Estimates for ideal, clean interfaces

Formula & Method & Remark & Result \\
\hline
Ga(010) coating on MgGa2O4(001) (spinel structure) & ML-estimated r²SCAN+rVV10 & this method failed a lab check: a work of adhesion's change between two substrates & ideal work of separation (W_sep) 0.44 J/m² \\
Ar(100) deposited on RbGeI3(100) & ML-estimated r²SCAN+rVV10 & - & separation work 0.11 J/m² \\
V3Sn(110) deposited on W5Si3(110) & ML-estimated r²SCAN+rVV10 & - & separation work 5.65 J/m² \\
Ta4AlC3(0001) deposited on ZrB12(100) & ML-estimated r²SCAN+rVV10 & - & separation work 4.74 J/m² \\
ZnSnSb2(100) deposited on AlGaAs2(001) [zincblende (100)] & ML-estimated r²SCAN+rVV10 & - & separation work 0.69 J/m² \\
Mo(111) deposited on HfW2(100) & ML-estimated r²SCAN+rVV10 & - & separation work 5.04 J/m² \\
LaCd(110) deposited on SrRuO3(100) & ML-estimated r²SCAN+rVV10 & - & separation work 3.79 J/m² \\
TiSe(10-10) deposited on RuAl2(111) & ML-estimated r²SCAN+rVV10 & this method failed a lab check: work of separation & separation work 1.31 J/m² \\
ZrW2(111) deposited on La2Pd2O5(110) & ML-estimated r²SCAN+rVV10 & this method failed a lab check: work of separation & separation work 4.18 J/m² \\
TiO2(110) (P42/mnm) deposited on Nb2O5(100) & ML-estimated r²SCAN+rVV10 & - & separation work 1.02 J/m² \\
Li(100) deposited on VFeSb(110) & ML-estimated r²SCAN+rVV10 & this method failed a lab check: work of separation & separation work 1.93 J/m² \\
Cu3Au(100) deposited on PtSe2(0001) & ML-estimated r²SCAN+rVV10 & - & separation work 1.47 J/m² \\
Ir(001) on W-ended WC(0001) (tungsten carbide structure) & ML-estimated r²SCAN+rVV10 & this method has passed no lab check, and failed one on pairs that react & ideal work of separation (W_sep) 6.42 J/m² \\
Co2Al9(001) deposited on NaRhO2(10-14) & ML-estimated r²SCAN+rVV10 & this method failed a lab check: work of separation & separation work 3.25 J/m² \\
ZnGa2O4(110) deposited on orthorhombic SrZrO3(001) & ML-estimated r²SCAN+rVV10 & - & separation work 2.65 J/m² \\
GdGaO3(100) deposited on LaCrO3(001) & ML-estimated r²SCAN+rVV10 & - & separation work 3.22 J/m² \\